# Values estimated by a neural network for real and hypothetical materials (not simulated directly)

When trigonal cesium lead neodymium bromide (CsPbNdBr6) [P-31c, #163] is calculated with ML-r²SCAN+rVV10 (remark: 4f levels left out), the predicted bandgap is 4.31 eV.
We ran ML-r²SCAN+rVV10 on tetragonal Cu4Te2SeCl [I-42m, #121] and found that its predicted bandgap is 0.00 eV.